Properties predicted by machine learning for materials that may not exist:

Calculations on Bi2P4O13 (C2221) (at 300 K) with ML-DFT-r2SCAN yield a heat-capacity-weighted anharmonic phonon linewidth as a percentage of frequency of 4.35.

Calculations on SbSO3 (P-1) with ML-r2SCAN+rVV10 yield a vibrational free energy F_vib at T = 600 K of -61 meV atom⁻¹.